crystal, space group, case, method, remark, result
MnFeP, P-62m, "Fe and Mn on each other's sites, charge: 0", ML-r²SCAN, -, antisite pair formation energy (nearby sites) 0.80 eV
amorphous Zn66Sn21In13 oxide, -, -, ML-r²SCAN+rVV10, a learned potential made the glass, per-atom formation energy -1.64 eV per atom